# Predictions of a model fitted to DFT for known or invented materials (not simulated directly)

ML-r2SCAN+rVV10 gives Pm-3m AuZn(100) on Pnma TiSi(210) (remark: this method failed a lab check) an ideal work of separation of 2.42 J/m².
ML-r2SCAN+rVV10 gives cubic Rb$_{3}$AuO(110) on top of L12 ThRh$_{3}$(111) (remark: this method failed a lab check) an ideal work of separation of 1.04 J/m².
ML-r2SCAN+rVV10 gives cubic ScN(100) on top of scheelite-type SrZnF$_{4}$(001), lattice match 2 (remark: this method failed a lab check) an ideal work of separation of 1.11 J/m².
ML-r2SCAN+rVV10 predicts that β-Mg$_{2}$Si(110) on top of cubic ZrN(100) (remark: this method failed a lab check) has an ideal work of separation of 1.32 J/m².